A fitted model's guesses for real and hypothetical materials.

The (001) surface plane of Tl2Mg2US6 (space group C2/m, monoclinic) was studied in ML-r2SCAN, where its ionisation energy equals 4.91 eV.
Within ML-r2SCAN, the (100) surface plane of C7H6Cl2N2O (space group P2_1/c, monoclinic) is found to have an ionisation energy of 5.69 eV.